| Formula | Method | Remark | Result |
|---|---|---|---|
| crystalline Zr3WC4 on amorphous Al2O3 | ML-r²SCAN | a learned potential made the glass; this method failed a lab check | effective work function 3.83 eV |
| Al2O3–largely disordered PbW interface | ML-r²SCAN | a learned potential made the glass | unrelaxed work of separation 0.52 J/m² |